All values below are estimates from a machine-learned model of what the named method would give, not calculations or measurements. Some random noise has been added.

According to ML-DFT-r2SCAN, the relaxed work of separation (impurity left on the energetically preferred surface) for Au(111) in contact with BaWO4(001) across an interface containing Cl at a coverage of 0.85 ML (remark: not checked against measurements) equals about 0.23 J/m2.
At the ML-r²SCAN+rVV10 level, the relaxed adhesion energy (work per area to split the interface, minimized over which surface keeps the impurity) for an interface holding 12.8 Mn atoms per square nanometre between Rh(111) and LaPO4(010) (remark: this method failed a lab check: a work of adhesion's change between two substrates) is 0.93 J/m2.
[ML-r²SCAN+rVV10] The relaxed separation work (lower of the values for leaving the impurity on the film or on the substrate) for Sr2TiO4(001) coated with CuZn(110), with 1.2e15 atoms/cm² of O at the boundary (remark: this method failed a lab check: a work of adhesion's change between two substrates) is about 0.8 J/m2.
Next is an overlayer of Pt(111) on SrF2(110) with 9.9 atoms/nm² of S at the buried interface (remark: not checked against measurements), where ML-DFT-r2SCAN puts the relaxed separation work (lower of the values for leaving the impurity on the film or on the substrate) at 0.1 J/m2.
The ML-r²SCAN+rVV10 data give the interfacial work of separation for Al(001) bonded to TaSi2(0001) with S at a dose of 7.1e14 cm^-2 in between (remark: this method has passed no lab check, and failed one on pairs that react) as 1.2 J/m2.
The ML-r²SCAN+rVV10 data give the work of adhesion (energy per area to part the interface into relaxed surfaces, leaving the impurity where the energy is lower) for a film of Pd(111) on TiN(001) with 0.20 ML of H at the interface (remark: this method has passed no lab check, and failed one on pairs that react) as 2.2 J/m2.
ML-r²SCAN+rVV10 | TiAl(101)/IrO2(100) with O impurities at 5.7e14 cm⁻² between film and substrate (remark: this method has passed no lab check, and failed one on pairs that react) | work of adhesion (energy per area to part the interface into relaxed surfaces, leaving the impurity where the energy is lower) | 4.3 J/m2
The ML-r²SCAN+rVV10 functional places the work of separation for NiAl(110) on YOF(0001) with an amount of F equivalent to 1/3 ML where the two meet (remark: this method failed a lab check: a work of adhesion's change between two substrates) at 0.88 J/m2.
ML-r²SCAN+rVV10 predicts the work of separation (relaxed, with the impurity staying on whichever surface gives the lower energy) for Au(111) in contact with baddeleyite-type HfO2(-111) across an interface containing 9.2 atoms/nm² of S (remark: this method failed a lab check: a work of adhesion's change between two substrates) to be 0.7 J/m2.
For Ni(001) deposited over 3.8e14 atoms/cm² of S on Mg-ended KMgF3(001) (remark: not checked against measurements), the relaxed film-substrate work of separation at the ML-DFT-r2SCAN level of theory is 0.12 J/m2.
For the relaxed interfacial work of separation for the CuAu(101)/rock salt-type TaN(110) boundary decorated with F at a coverage of 0.33 ML (remark: not checked against measurements), the ML-DFT-r2SCAN value is about 0.1 J/m2.
[ML-r²SCAN+rVV10] The interfacial work of separation for the Ni(001)/tetragonal zirconia-type HfO2(101) interface after the addition of an amount of N equivalent to 0.33 ML (remark: this method failed a lab check: a work of adhesion's change between two substrates) is 0.65 J/m2.
